{"formula": "amorphous Ti64Si30B6 at 2.418 g/cm³", "xc": "ML-r²SCAN", "remark": "a learned potential made the glass", "static relative permittivity ε_r": 17}
{"formula": "In7Si", "sg": "Im-3m", "xc": "ML-r²SCAN, quasi-harmonic to first order", "r²SCAN orientation-averaged coefficient of linear thermal expansion at 300 K [×10⁻⁶ K⁻¹]": 26}
{"formula": "In0.25Ga0.75As/GaP heterojunction on a (001) GaAs0.0625P0.9375 substrate", "xc": "ML-HSE06 + spin-orbit coupling", "remark": "this method failed a lab check", "valence band lineup (In0.25Ga0.75As measured from GaP) [eV]": 0.8}
{"formula": "RuAl(110) on BaO-ended BaZrO3(001) (cubic perovskite structure)", "xc": "ML-r²SCAN+rVV10", "remark": "this method failed a lab check", "ideal work of separation [J/m^2]": 0.9}
{"formula": "glassy Sn11.2Zn10.8Al9.6In8.4O60.1", "xc": "ML-r²SCAN+rVV10", "remark": "a learned potential made the glass", "density (d) [g/cm3]": 5.7}
{"formula": "Cs3GeS3", "sg": "C2/m", "xc": "ML-r²SCAN+rVV10", "remark": "without LO-TO splitting", "highest phonon wavenumber at q = 0 (without LO–TO splitting) [cm^-1]": 397}
{"formula": "Zn(0001) on CaO(110)", "xc": "ML-r²SCAN+rVV10 with HSE06 band edges", "φ_Bn [eV]": 1.9}
{"formula": "Ir3Bi on amorphous SiO2", "xc": "ML-r²SCAN", "remark": "a learned potential made the glass; this method failed a lab check", "effective workfunction Φ_eff [eV]": 4.1}
{"formula": "Al2Ag2Te3S", "sg": "No. 5", "case": "S_Al, in the growth that favours it most", "xc": "ML-r²SCAN+rVV10 with HSE06 band edges", "remark": "further charges may be stable", "formation energy for E_F in the middle of the band gap [eV]": 2.8}
{"formula": "amorphous SiO2/HfO2 with an oxide layer of 50% Be and 50% Tm", "xc": "ML-r²SCAN", "remark": "a learned potential made the glass; this method failed a lab check; the HfO2 is largely crystalline", "ΔVt [V]": -0.13}
{"formula": "amorphous Ta0.8N0.2O2.3 on 4H-SiC", "xc": "ML-r²SCAN with hybrid band edges", "remark": "a learned potential made the glass; this method failed a lab check", "conduction band offset (Ta0.8N0.2O2.3 minus 4H-SiC) [eV]": 0.3}
{"formula": "amorphous Al74La19B7 oxynitride with 33% N", "xc": "ML-r²SCAN with HSE06's shift", "remark": "a learned potential made the glass; this method failed a lab check", "predicted Tauc band gap [eV]": 4.6}
{"formula": "intermetallic La5HfSn2", "sg": "No. 11", "xc": "ML-r²SCAN", "predicted band gap [eV]": 0.0}
{"formula": "BiNaSiO5", "sg": "No. 4", "xc": "ML-r²SCANh", "static dielectric constant ε_0": 10}
{"formula": "Ni6Sn2P", "sg": "P-62m", "case": "(10-10) surface", "xc": "an ML model of the study of adsorption in HSE06 (starting from r²SCAN+rVV10's structures)", "E_ads(O) from HSE06 [eV]": 0.8}
{"formula": "GdTb2RbGe2Se2O15", "sg": "No. 82", "case": "(100) surface plane", "xc": "ML-GGA-PBEsol", "remark": "4f levels left out", "ionization energy [eV]": 6.5}
{"formula": "TlSc2PS2", "sg": "P-3m1", "xc": "ML-HSE", "electronic part of the relative permittivity (ε_el)": 9}
{"formula": "scandium hafnium nitride (Sc3Hf4N7)", "sg": "No. 139", "case": "(001) surface plane", "xc": "ML-r²SCAN", "specific surface energy [J/m^2]": 1.5}
{"formula": "In0.625Ga0.375As0.375P0.625/GaAs heterojunction on a (001) GaSb substrate", "xc": "ML-HSE06 + spin-orbit coupling", "remark": "this method failed a lab check", "conduction band lineup (GaAs measured from In0.625Ga0.375As0.375P0.625) [eV]": -0.1}
{"formula": "glassy Hf11.2Zr10.9Ta6.3Al4.6O66.9", "xc": "ML-r²SCAN+rVV10", "remark": "a learned potential made the glass", "formation energy [eV atom⁻¹]": -3.5}
{"formula": "amorphous SiO2/HfO2 stack with an oxide layer whose cations are 75% lutetium and 25% rubidium", "xc": "ML-r²SCAN", "remark": "a learned potential made the glass; this method failed a lab check; the HfO2 is largely crystalline", "ΔVt [V]": -0.68}
{"formula": "rock-salt LiF(100)/fcc Rh(100) interface, lattice match 3", "xc": "ML-r²SCAN+rVV10", "remark": "this method failed a lab check", "ideal work of separation [J/m^2]": 0.6}
{"formula": "Ag2NiGeF8", "sg": "No. 47", "xc": "ML-r²SCAN", "effective mass of a hole (m*_h) [m0]": 9}
{"formula": "AcTaO4", "sg": "P2/c", "case": "(010) surface", "xc": "ML-r²SCAN+rVV10", "specific surface energy [J/m^2]": 0.9}